These calculated values have been blurred a little, so none is exact

Formula  Space group  Case  Theory  Remark  Result
3C-carborundum  F-43m, cubic  P–vacancy complex (P_Si–Vac_C)  approximate HSE  -  Eb ((P_Si-Vac_C)^+3 from P_Si^+1 + Vac_C^+2, positive = bound) -1.11 eV
HfO2  Pca21  Y on Hf's site next to Y on Hf's site  approximate HSE  -  Eb ((Y_Hf-Y_Hf)^-2 from Y_Hf^-1 + Y_Hf^-1, positive = bound) -0.05 eV
anatase TiO2  I41/amd  F on O's site next to Nb on Ti's site  approximate HSE  -  Eb (neutral defects, positive = bound) -0.14 eV
diamond cubic elemental silicon  -  Te–vacancy pair (Te_Si–Vac_Si)  approximate HSE  -  Eb ((Te_Si-Vac_Si)^+1 from Te_Si^+2 + Vac_Si^-1, positive = bound) 2.76 eV
wurtzite GaN  P63mc  Mn on Ga's site next to Si on Ga's site  approximate HSE  -  Eb ((Mn_Ga-Si_Ga)^0 from Mn_Ga^-1 + Si_Ga^+1, positive = bound) 0.57 eV
alpha-quartz SiO2  P3221  B on Si's site next to interstitial F  approximate HSE  B_Si–F_i(0) can rearrange into a lower defect; B_Si–F_i can rearrange into a lower defect; F_i can rearrange into a lower defect  Eb (neutral defects, positive = bound) 2.74 eV
molybdenite (moly disulfide)  P63/mmc, hexagonal  sulfur divacancy (Vac_S–Vac_S)  approximate HSE  -  Eb ((Vac_S-Vac_S)^-1 from Vac_S^-1 + Vac_S^0, positive = bound) 0.22 eV
indium gallium zinc oxide  P2/m, monoclinic  Hf–F complex (Hf_In–F_i), an ordered alloy  approximate HSE  Hf_In–F_i(+2) can rearrange into a lower defect; Hf_In–F_i can rearrange into a lower defect; F_i(+1) can rearrange into a lower defect; F_i can rearrange into a lower defect  Eb ((Hf_In-F_i)^+2 from Hf_In^+1 + F_i^+1, positive = bound) -0.27 eV
baddeleyite (zirconium(IV) oxide)  -  Hf–F complex (Hf_Zr–F_i)  approximate HSE  Hf_Zr–F_i can rearrange into a lower defect; F_i can rearrange into a lower defect  Eb (Fermi energy at mid-gap, positive = bound) -0.33 eV
diamond-cubic germanium  -  Si–F complex (Si_Ge–F_i)  approximate HSE  -  Eb ((Si_Ge-F_i)^-1 from Si_Ge^0 + F_i^-1, positive = bound) 0.21 eV
HfZrO4  Pc  interstitial H next to interstitial H, an ordered alloy  approximate HSE  -  Eb ((H_i-H_i)^-2 from H_i^-1 + H_i^-1, positive = bound) 0.28 eV
wurtzite zinc monoxide  P63mc, hexagonal  Li–Na complex (Li_Zn–Na_Zn)  approximate HSE  a level of Li_Zn(0) may be missing; Li_Zn probably holds its hole too weakly here; a level of Na_Zn may be missing  Eb (neutral defects, positive = bound) 0.31 eV
zinc-blende gallium monoarsenide  F-43m, cubic  As–O complex (As_Ga–O_As)  approximate HSE  the host may rearrange around O_As(-1)  Eb (Fermi energy at the conduction band edge, positive = bound) 1.5 eV
BN  F-43m  C on B's site next to a vacancy of N  approximate HSE  C_B–v_N can rearrange into a lower defect; v_N can rearrange into a lower defect  Eb ((C_B-Vac_N)^+1 from C_B^+1 + Vac_N^0, positive = bound) 2.07 eV
alpha-aluminum(III) oxide  R-3c, rhombohedral  F–vacancy complex (F_O–Vac_O)  approximate HSE  F_O–v_O(-2) has rearranged away from the named sites  Eb ((F_O-Vac_O)^-2 from F_O^-1 + Vac_O^-1, positive = bound) 1.69 eV
zinc-blende cadmium(II) telluride  F-43m, cubic  cadmium–tellurium divacancy (Vac_Cd–Vac_Te)  approximate HSE  -  Eb ((Vac_Cd-Vac_Te)^0 from Vac_Cd^-2 + Vac_Te^+2, positive = bound) 1.59 eV
C-type scandium sesquioxide  -  Zr–Zr complex (Zr_Sc–Zr_Sc)  approximate HSE  -  Eb ((Zr_Sc-Zr_Sc)^+2 from Zr_Sc^+1 + Zr_Sc^+1, positive = bound) -0.5 eV